All values below are estimates from a machine-learned model of what the named method would give, not calculations or measurements. Some random noise has been added.

Checked the ML-r2SCAN+rVV10 interfacial work of separation for CuZn (110) on A-type sesquioxide-type La<sub>2</sub>O<sub>3</sub> (0001) with 1.2e15 atoms/cm² of manganese where the two meet (remark: this method failed a lab check: a work of adhesion's change between two substrates) and got about 2.2 J/m2.
As for the rhenium-bromine pair (Re_Zr–Br_O) in zircon-type ZrSiO4, the association energy (energy released on pairing) for neutral pair from neutral constituents with ML-HSE06 comes out at 4.50 eV.
In ML-HSE06, the binding energy E$_b$ (isolated defects minus complex) for neutral defects associated with a pair made of a Te monovacancy and a Pd interstitial defect in zinc telluride ZnTe is about 2.2 eV.
ML-r2SCAN puts the segregation energy (best interface site versus semiconductor bulk, negative values favour pile-up) for the palladium interstitial at the junction of C<sub>49</sub>-TiSi<sub>2</sub> (C49) and Ge (100) (remark: an idealized interface) at about -2.1 eV.
The pair binding energy for neutral pair from neutral constituents (energy cost of separating the pair) that ML-HSE06 assigns to Na on In's site next to interstitial Pt in bixbyite In2O3 (Ia-3) is 4.5 eV.
For the Sb (arsenic type)/Si (111) interface with a single nitrogen interstitial (remark: an idealized interface), the interface segregation energy (lowest-energy interface site minus semiconductor bulk site) expected from ML-r2SCAN is about -1.5 eV.
The association energy (isolated defects minus complex) for neutral defects for W at an interstitial site paired with Be at the Si position in zinc-blende SiGe (F-43m, No. 216, an ordered alloy), according to ML-HSE06, is about 1.9 eV.
Result for an Ag dopant on a Si site neighboring a C dopant on a Si site in zincblende Si0.5Ge0.5 (ordered mixed crystal), ML-HSE06 level, E_b (neutral defects, positive = bound): about 0.0 eV.
The binding energy (positive if they attract) (between neutral defects) for vanadium in an interstitial position adjacent to Ru on the La site in rhombohedral AlLaO3, according to ML-HSE06, is 6.1 eV.
